{"formula": "a-Ge₃₉Si₁₂Te₁₆Se₃₃", "xc": "ML-DFT (r2SCAN)", "remark": "a learned potential made the glass", "static dielectric constant": 17.8}
{"formula": "(1 1 1) Ce₃In₃Cu₂Ag₃Ge surface", "sg": "F4̄3m", "xc": "ML-DFT (r2SCAN)", "work function [eV]": 3.65}
{"formula": "Cu₂HgGeTeS₃", "sg": "Cm", "case": "magnesium-on-copper substitution (MgCu)", "xc": "an ML model of the study of a defect (r²SCAN, against HSE06's band edges)", "remark": "further charges may be stable", "ΔH_f of the defect at E_F = E_VBM + E_g/2 in its most favorable growth limit [eV]": 0.56}
{"formula": "amorphous Si53Al36Y7Ti4 oxynitride with 36% N", "xc": "an ML model of a learned potential", "density [g/cc]": 3.01}
{"formula": "PdCuOSe", "sg": "P4/nmm", "xc": "ML-DFT (r2SCAN)", "modulus of rigidity [GPa]": 19.0}
{"formula": "Cu₂Ti₃O₈", "sg": "Cmc2₁", "xc": "ML-r²SCAN+U", "effective hole mass [m0]": 6.5}
{"formula": "ScAl₃C₃", "sg": "P6₃/mmc", "case": "nitrogen-on-carbon substitution (NC)", "xc": "ML-r²SCAN with HSE06 band edges", "remark": "further charges may be stable", "trap level E_t − E_v (+1/0) [eV]": 0.73}
{"formula": "amorphous B₀.₆Ga₀.₄O₁.₅ on Ge", "xc": "ML-r²SCAN with hybrid band edges", "remark": "a learned potential made the glass; this method failed a lab check", "conduction-band offset ΔE_c (B₀.₆Ga₀.₄O₁.₅ relative to Ge) [eV]": 2.51}
{"formula": "damiaoite (PtIn₂)", "case": "(1 1 1) surface plane", "xc": "ML-DFT (r2SCAN)", "work function [eV]": 4.13}
{"formula": "LiU₂Cu₃Se₆", "sg": "C2/m", "xc": "ML-hybrid DFT (HSE06)", "predicted E_g [eV]": 1.41}
{"formula": "Y₂MnInC", "sg": "P4/mmm", "xc": "ML-DFT (PBEsol)", "ΔH_f [eV atom⁻¹]": -0.42}
{"formula": "BaSr₃Er₈O₁₆", "sg": "P6₃", "case": "chlorine-on-oxygen substitution (ClO), Δμ at the growth limit of lowest defect ΔH_f", "xc": "ML-r²SCAN with HSE06 band edges", "remark": "further charges may be stable", "defect formation enthalpy with the Fermi energy at midgap [eV]": 0.55}
{"formula": "Y₂Fe₅SbBrO₁₂", "sg": "P2₁", "xc": "ML-r²SCAN+U", "bulk elastic modulus [GPa]": 138}
{"formula": "KNaZnSiSe₄", "sg": "P4/nbm", "xc": "ML-r²SCAN+rVV10", "electron effective mass [m0]": 0.36}
{"formula": "Y₃ONS₂", "sg": "C2/m", "case": "carbon-on-nitrogen substitution (CN)", "xc": "ML-hybrid DFT (HSE06)", "remark": "further charges may be stable", "trap level E_t − E_v (0/-1) [eV]": 1.88}
{"formula": "largely disordered Mg₃Ba/amorphous Al₂O₃ interface, interfacial oxygen 7 nm⁻²", "xc": "ML-DFT (r2SCAN)", "remark": "a learned potential made the glass; this method failed a lab check", "effective work function (EWF) [eV]": 3.06}
{"formula": "Ga₆Hf₁₀SnSe₆S₂₀", "sg": "C2/m", "xc": "ML-DFT (r2SCAN)", "predicted E_g [eV]": 0.35}
{"formula": "Fe(110) in contact with orthorhombic perovskite-type NaTaO₃(010)", "xc": "ML-r²SCAN+rVV10 with HSE06 band edges", "E_c − E_F at the interface [eV]": 0.16}
{"formula": "GaSbS₃", "sg": "Pnma", "case": "gallium vacancy hopping, ion charge: 3, path: the easiest", "xc": "ML-HSE06 on a learned potential's paths", "barrier height for migration [eV]": 1.04}
{"formula": "SrMg₃Si₂Ag₂", "sg": "R3", "xc": "ML-DFT (r2SCAN)", "predicted E_g [eV]": 0.00}
{"formula": "YNi on top of Ga₂AsP(001)", "xc": "ML-DFT (r2SCAN)", "interface energy per unit area [J/m^2]": -1.53}
{"formula": "Bi2Ge4Se7", "sg": "R-3m", "case": "(01-12) surface, from the bulk band edges", "xc": "ML-DFT (r2SCAN)", "ionization potential (IP) [eV]": 4.60}
{"formula": "C", "sg": "P6₃/mmc", "case": "dilute substitutional zinc (ZnC)", "xc": "ML-r²SCAN+rVV10", "impurity solution energy relative to its pure element [eV]": 5.18}
{"formula": "FeUCl₆", "sg": "C2/m", "xc": "ML-r²SCAN+U+rVV10", "electron effective mass [m0]": 7.8}
{"formula": "Mg₂RhIn₃", "sg": "P6₃/mmc", "xc": "ML-DFT (r2SCAN)", "bulk elastic modulus [GPa]": 74}
{"formula": "hexagonal Be(0001) on a low-BaSi₂O₅(100) substrate", "xc": "ML-r²SCAN+rVV10", "remark": "this method failed a lab check", "work of separation W_sep [J/m^2]": 0.24}
{"formula": "CaNi2Rh2Pt", "sg": "Cmmm", "xc": "ML-DFT (r2SCAN)", "ρ(300 K) [μΩ-cm]": 18.4}
{"formula": "amorphous Ti45Fe31Zr15Si9 oxide", "xc": "ML-r²SCAN+rVV10", "remark": "a learned potential made the glass", "density [g/cc]": 4.34}
{"formula": "Sr₄Zn₂Sb₂S₃", "sg": "P3̄m1", "xc": "ML-DFT (r2SCAN)", "ion-clamped dielectric constant (r²SCAN)": 7.08}
{"formula": "amorphous 73.2La₂O₃·21.4SiO₂·5.4Ta₂O₅", "xc": "an ML model of a learned potential", "density [g/cc]": 5.88}
{"formula": "Na(110) in contact with olivine-type BeAl₂O₄(100)", "xc": "ML-r²SCAN+rVV10", "remark": "this method failed a lab check", "work of separation W_sep [J/m^2]": 1.30}
{"formula": "La₃Ru₇", "sg": "P321", "xc": "ML-DFT (r2SCAN)", "bulk elastic modulus [GPa]": 134}